Surrogate-model predictions

surrogate HSE06 predicts that Ti on Hf's site next to W on Hf's site in monoclinic HfO2 in P21/c (remark: shallow levels aren't counted) has a (0/1−) defect level above the top of the valence band of 3.81 eV. surrogate HSE06 predicts that a pair made of a Mg atom occupying a Si lattice site and a Pt atom occupying a Si lattice site in 4H-SiC (remark: shallow levels aren't counted) has a (1−/2−) defect level above the top of the valence band of 1.44 eV.